# Output of a DFT surrogate for possibly hypothetical materials (not calculations)

Within ML-r2SCAN+rVV10, Pt(001)/MgO(110) (rock salt structure) (remark: this method failed a lab check) is found to have an adhesion work (no more than twice the surface energy of the metal) of 2.12 J m-2.

Within ML-r2SCAN+rVV10, K(110)/MoSi2(101) (molybdenum disilicide structure) (remark: this method failed a lab check) is found to have an adhesion work (no more than twice the surface energy of the metal) of 0.261 J m-2.

Sr(001)/MoSi2(001) (molybdenum disilicide structure) was studied in ML-r2SCAN+rVV10 (remark: this method failed a lab check), where its adhesion work (no more than twice the surface energy of the metal) equals 0.82 J m-2.

Within ML-r2SCAN+rVV10, CuZn(110)/KCl(001) (rock salt structure) (remark: this method failed a lab check) is found to have an adhesion work (no more than twice the surface energy of the metal) of 0.296 J m-2.

Within ML-r2SCAN+rVV10, Al3Sc(111) on HfO2(−111) (baddeleyite structure) (remark: this method failed a lab check) is found to have an adhesion work (no more than twice the surface energy of the metal) of 1.24 J m-2.

W(110)/WSi2(001) (molybdenum disilicide structure) was studied in ML-r2SCAN+rVV10 (remark: this method failed a lab check), where its adhesion work (no more than twice the surface energy of the metal) equals 4.82 J m-2.

Within ML-r2SCAN+rVV10, Ru(0001)/Pt2Si(101) (ThH2 structure) (remark: this method failed a lab check) is found to have an adhesion work (no more than twice the surface energy of the metal) of 3.58 J m-2.

Within ML-r2SCAN+rVV10, Cu(001) on NaF(001) (rock salt structure) (remark: this method failed a lab check) is found to have an adhesion work (no more than twice the surface energy of the metal) of 0.384 J m-2.

Ag(001)/BeO(11−20) (wurtzite structure) was studied in ML-r2SCAN+rVV10 (remark: this method failed a lab check), where its adhesion work (no more than twice the surface energy of the metal) equals 0.54 J m-2.

Au(001) on MgAl2O4(001) (spinel structure) was studied in ML-r2SCAN+rVV10 (remark: this method failed a lab check), where its adhesion work (no more than twice the surface energy of the metal) equals 0.70 J m-2.

Cu3Au(111) on LiF(001) (rock salt structure) was studied in ML-r2SCAN+rVV10 (remark: this method failed a lab check), where its adhesion work (no more than twice the surface energy of the metal) equals 0.375 J m-2.

Pd(001)/V-terminated V3Si(001) (A15 structure) was studied in ML-r2SCAN+rVV10 (remark: this method failed a lab check), where its adhesion work (no more than twice the surface energy of the metal) equals 4.21 J m-2.

Pb(001)/Sn-terminated CaSnO3(010) (orthorhombic perovskite structure) was studied in ML-r2SCAN+rVV10 (remark: this method failed a lab check), where its adhesion work (no more than twice the surface energy of the metal) equals 0.82 J m-2.

CoAl(110)/NiSi(011) (MnP structure) was studied in ML-r2SCAN+rVV10 (remark: this method failed a lab check), where its adhesion work (no more than twice the surface energy of the metal) equals 3.26 J m-2.

Ni(111)/Ti-terminated Ti2AlC(0001) (211 MAX structure) was studied in ML-r2SCAN+rVV10 (remark: this method failed a lab check), where its adhesion work (no more than twice the surface energy of the metal) equals 5.1 J m-2.

Ta(110) on VC(001) (rock salt structure) was studied in ML-r2SCAN+rVV10 (remark: this method failed a lab check), where its adhesion work (no more than twice the surface energy of the metal) equals 4.24 J m-2.

Re(0001)/Si3N4(0001) (α-silicon nitride structure) was studied in ML-r2SCAN+rVV10 (remark: this method failed a lab check), where its adhesion work (no more than twice the surface energy of the metal) equals 2.71 J m-2.

Pd(001)/Zr-terminated Zr2SnC(0001) (211 MAX structure) was studied in ML-r2SCAN+rVV10 (remark: this method failed a lab check), where its adhesion work (no more than twice the surface energy of the metal) equals 4.21 J m-2.

Within ML-r2SCAN+rVV10, Ce(001) on Ta2B(101) (CuAl2 structure) (remark: this method failed a lab check) is found to have an adhesion work (no more than twice the surface energy of the metal) of 2.99 J m-2.

Within ML-r2SCAN+rVV10, Rh(111) on Ti5Si3(10−10) (Mn5Si3 structure) (remark: this method failed a lab check) is found to have an adhesion work (no more than twice the surface energy of the metal) of 5.4 J m-2.

Au(111)/MgGa2O4(001) (spinel structure) was studied in ML-r2SCAN+rVV10 (remark: this method failed a lab check), where its adhesion work (no more than twice the surface energy of the metal) equals 0.71 J m-2.

Mg(0001)/Ga-terminated Ti2GaC(0001) (211 MAX structure) was studied in ML-r2SCAN+rVV10 (remark: this method failed a lab check), where its adhesion work (no more than twice the surface energy of the metal) equals 1.32 J m-2.

Within ML-r2SCAN+rVV10, Os(0001)/NbSi2(11−21) (C40 structure) (remark: this method failed a lab check) is found to have an adhesion work (no more than twice the surface energy of the metal) of 4.73 J m-2.

Within ML-r2SCAN+rVV10, Pt(111)/Sc-terminated ScB2(11−21) (aluminium diboride structure) (remark: this method failed a lab check) is found to have an adhesion work (no more than twice the surface energy of the metal) of 4.02 J m-2.